Output of a DFT surrogate (not calculations):

compound & space group & case & theory & remark & ε(−1/0) − E_v [eV] \\
\hline
wurtzite-stannite Cu2MgSiS4 & - & N_{S} center & ML-DD-RSH-CAM & further charges may be stable & 1.61 \\
RhSbSe3 & Pnma & interstitial Rh & ML-DD-RSH-CAM & further charges may be stable & 0.51 \\
orthorhombic KCdCl3 & Pnma & Te_{Cl} center & ML-HSE06 & further charges may be stable & 2.50 \\
LiIn2AgTeSe3 & P3 & Te vacancy & ML-r2SCAN+rVV10 with HSE06 band edges & further charges may be stable & 1.42 \\
rhombohedral Ca6SrZr(BO3)6 & R-3 & N_{O} center & ML-HSE06 & further charges may be stable & 2.20 \\
monoclinic Y2Cu2O2SeS & Cm & Se_{S} center & ML-DD-RSH-CAM & further charges may be stable & 2.71 \\
CuBSe2 & I-42d & B vacancy & ML-r2SCAN with HSE06 band edges & further charges may be stable & 0.17 \\
tetragonal Na2TlGaTe4 & I-4 & N_{Te} center & ML-r2SCAN+rVV10 with HSE06 band edges & further charges may be stable & 0.44 \\